Estimated by a model fitted to DFT

1. hexagonal NbN(10-10)/Ti8C5(01-12) junction: estimated r2SCAN+rVV10 work of separation 2.48 J/m²
2. Fd-3m LuRh2(111) on Pnma TcP3(100): estimated r2SCAN+rVV10 (remark: this method failed a lab check: work of separation) work of separation 3.52 J/m²
3. Co2MnSn(100)/SnF3(100) junction: estimated r2SCAN+rVV10 (remark: this method failed a lab check: work of separation) work of separation 1.29 J/m²
4. TaO2(110)/ZrRh3(111) junction: estimated r2SCAN+rVV10 work of separation 2.33 J/m²
5. DyH2(111)/RuGa2(010) junction: estimated r2SCAN+rVV10 (remark: this method failed a lab check: work of separation) work of separation 2.05 J/m²
6. AgInSe2(101)/AlP(110) junction: estimated r2SCAN+rVV10 work of separation 0.68 J/m²
7. SrSn2As2(0001)/InP(111)B junction: estimated r2SCAN+rVV10 (remark: this method failed a lab check: work of separation) work of separation 0.49 J/m²
8. CoPt(001)/LaCd(100) junction: estimated r2SCAN+rVV10 work of separation 3.75 J/m²
9. BaPd(010)/MgAl2C2(10-11) junction: estimated r2SCAN+rVV10 (remark: this method failed a lab check: work of separation) work of separation 0.81 J/m²
10. WSi2(001)/V5Si3(100) junction: estimated r2SCAN+rVV10 work of separation 4.94 J/m²
11. YbHg(110)/Cu(110) junction: estimated r2SCAN+rVV10 work of separation 2.75 J/m²
12. Cr2AlC(0001)/Y3Ge4(001) junction: estimated r2SCAN+rVV10 work of separation 3.33 J/m²
13. ScPt(111)/tetragonal YSi2(103) junction: estimated r2SCAN+rVV10 work of separation 2.75 J/m²
14. Fm-3m Th(110) on P2/c ScNbO4(110): estimated r2SCAN+rVV10 (remark: this method failed a lab check: work of separation) work of separation 2.55 J/m²
15. I-4 Zr3Te(101) on Fm-3m Th(110): estimated r2SCAN+rVV10 work of separation 2.3 J/m²
16. P4/mmm FePt(101) on P-62m CaAgAs(0001): estimated r2SCAN+rVV10 (remark: this method failed a lab check: work of separation) work of separation 1.29 J/m²
17. LaPb3(110)/Zr5Al3C(10-10) junction: estimated r2SCAN+rVV10 work of separation 1.94 J/m²
18. YAg(110)/Ag(110) junction: estimated r2SCAN+rVV10 work of separation 2.31 J/m²
19. P213 PdGa(110) on Pm-3m SrZrO3(100): estimated r2SCAN+rVV10 (remark: this method failed a lab check: work of separation) work of separation 1.3 J/m²
20. YNi2(100)/NbAs2(20-1) junction: estimated r2SCAN+rVV10 work of separation 2.99 J/m²
21. Fm-3m ThN(100) on P-3m1 CaZn2As2(10-11): estimated r2SCAN+rVV10 (remark: this method failed a lab check: work of separation) work of separation 1.06 J/m²
22. I41/a CaZnF4(001) on Pa-3 FeS2(100): estimated r2SCAN+rVV10 work of separation 1.23 J/m²
23. TaB2(0001)/PtSe2(0001) junction: estimated r2SCAN+rVV10 work of separation 2.56 J/m²
24. V(100)/Pt(111) junction: estimated r2SCAN+rVV10 work of separation 5.63 J/m²